Neural-network predictions for real and hypothetical materials (not simulated directly):

We ran ML-r2SCAN+rVV10 with HSE06 band edges on F-43m BeTe(110) on R-3c Ga2O3(01-12) and found that its VBO (film − the substrate) is 3.90 eV.
We ran ML-r2SCAN+rVV10 with HSE06 band edges on Pnma SrZrO$_3$(010) grown on C2/m Lu$_2$Si$_2$O$_7$(110) and found that its VBO (film − the substrate) is 0.66 eV.
We ran ML-r2SCAN+rVV10 with HSE06 band edges on R3m BaTiO$_3$(11-20) grown on Pnna GeAsSe(001) and found that its VBO (film − the substrate) is -0.95 eV.
We ran ML-r2SCAN+rVV10 with HSE06 band edges on P6$_3$/mmc GaS(0001) grown on P4$_2$/mnm TiO$_2$(100), lattice match 3 and found that its VBO (film − the substrate) is 2.25 eV.
When Cmcm SnSe(010) grown on F-43m BP(110) is calculated with ML-r2SCAN+rVV10 with HSE06 band edges, the VBO (film − the substrate) is 0.48 eV.
We ran ML-r2SCAN+rVV10 with HSE06 band edges on F-43m InAs(110) grown on Cmc2$_1$ Zn$_2$PN$_3$(100) and found that its VBO (film − the substrate) is 1.21 eV.
We ran ML-r2SCAN+rVV10 with HSE06 band edges on Cmcm CsCuO(100) grown on F-43m YNiBi(110), lattice match 2 and found that its VBO (film − the substrate) is -1.70 eV.
We ran ML-r2SCAN+rVV10 with HSE06 band edges on F-43m InP(100) grown on Pm-3m TlCl(100) and found that its VBO (film − the substrate) is 1.08 eV.
We ran ML-r2SCAN+rVV10 with HSE06 band edges on F-43m ZnS(100) grown on Fm-3m K$_2$Se(111) and found that its VBO (film − the substrate) is 0.01 eV.
We ran ML-r2SCAN+rVV10 with HSE06 band edges on R3m BaTiO3(11-20) on C2/c Nb2O5(100) and found that its VBO (film − the substrate) is -0.03 eV.
When I4mm Pb2ZrTiO6(110) [perovskite (100)] on I4/mmm SrO2(001) is calculated with ML-r2SCAN+rVV10 with HSE06 band edges, the VBO (film − the substrate) is 0.56 eV.
We ran ML-r2SCAN+rVV10 with HSE06 band edges on Pnma LaRhO$_3$(001) grown on Pnma GdScO$_3$(100) (remark: 4f levels left out) and found that its VBO (film − the substrate) is 1.46 eV.
We ran ML-r2SCAN+rVV10 with HSE06 band edges on Fm-3m HfO2(111) on Pmn21 Cu2MgSiS4(010) and found that its VBO (film − the substrate) is -2.30 eV.
We ran ML-r2SCAN+rVV10 with HSE06 band edges on Pnma GdScO$_3$(110) grown on I4/mmm Sr$_2$TiO$_4$(001) (remark: 4f levels left out) and found that its VBO (film − the substrate) is -0.14 eV.
When Pa-3 RuS$_2$(100) grown on Pa-3 MgTe$_2$(110), lattice match 2 is calculated with ML-r2SCAN+rVV10 with HSE06 band edges, the VBO (film − the substrate) is -0.57 eV.
We ran ML-r2SCAN+rVV10 with HSE06 band edges on P63mc MgTe(11-20) on C2/m Gd3BiO3(100) (remark: 4f levels left out) and found that its VBO (film − the substrate) is -2.51 eV.
We ran ML-r2SCAN+rVV10 with HSE06 band edges on P2$_1$3 ZrOS(110) grown on I-42d CuGaS$_2$(103), lattice match 2 and found that its VBO (film − the substrate) is -1.46 eV.
When P63/mmc BN(0001) on Pnma LaYO3(110) is calculated with ML-r2SCAN+rVV10 with HSE06 band edges, the VBO (film − the substrate) is -0.95 eV.
We ran ML-r2SCAN+rVV10 with HSE06 band edges on I-42d CdSnAs2(101) on P42/nmc HfO2(100) and found that its VBO (film − the substrate) is 3.29 eV.
When F-43m InSb(111)A grown on Fm-3m BaSe(100) is calculated with ML-r2SCAN+rVV10 with HSE06 band edges, the VBO (film − the substrate) is 1.80 eV.
When P-43m Cu$_3$VSe$_4$(110) grown on Pm-3m LaAlO$_3$(110) is calculated with ML-r2SCAN+rVV10 with HSE06 band edges, the VBO (film − the substrate) is 2.33 eV.
We ran ML-r2SCAN+rVV10 with HSE06 band edges on P-3m1 Mg3Sb2(0001) on Pnma LaYO3(110) and found that its VBO (film − the substrate) is 3.58 eV.
When I4/mmm Nd$_2$O$_2$Te(103) grown on F-43m InSb(100), lattice match 2 is calculated with ML-r2SCAN+rVV10 with HSE06 band edges (remark: 4f levels left out), the VBO (film − the substrate) is -1.11 eV.
We ran ML-r2SCAN+rVV10 with HSE06 band edges on Cmc2$_1$ Ag$_2$GeS$_3$(010) grown on P6$_3$mc CdS(10-10) and found that its VBO (film − the substrate) is 0.71 eV.
We ran ML-r2SCAN+rVV10 with HSE06 band edges on Immm CsS(011) grown on R-3m GeSb$_2$Te$_4$(0001) and found that its VBO (film − the substrate) is 0.06 eV.
We ran ML-r2SCAN+rVV10 with HSE06 band edges on P63/mmc GaS(0001) on Pbcn BiVO4(010) and found that its VBO (film − the substrate) is 1.91 eV.
We ran ML-r2SCAN+rVV10 with HSE06 band edges on P2$_1$/m ZrSe$_3$(001) grown on I-42m Cu$_2$CdSiTe$_4$(001) and found that its VBO (film − the substrate) is -0.63 eV.
When Fd-3m Mg$_2$GeO$_4$(110) grown on R-3 La$_4$Ti$_3$O$_{12}$(10-14) is calculated with ML-r2SCAN+rVV10 with HSE06 band edges, the VBO (film − the substrate) is -0.71 eV.
When F-43m CdSe(110) grown on R-3m CsICl$_2$(11-20) is calculated with ML-r2SCAN+rVV10 with HSE06 band edges, the VBO (film − the substrate) is 1.16 eV.
When P63/mmc YCuO2(10-10) on F-43m AlSb(110) is calculated with ML-r2SCAN+rVV10 with HSE06 band edges, the VBO (film − the substrate) is -1.80 eV.
When P-3m1 Nd$_2$O$_3$(01-11) grown on I4/mmm Ca$_4$Sb$_2$O(001) is calculated with ML-r2SCAN+rVV10 with HSE06 band edges (remark: 4f levels left out), the VBO (film − the substrate) is -3.34 eV.
We ran ML-r2SCAN+rVV10 with HSE06 band edges on Fm-3m CaTe(100) grown on Cmc2$_1$ Al$_4$CO$_4$(010) and found that its VBO (film − the substrate) is 2.98 eV.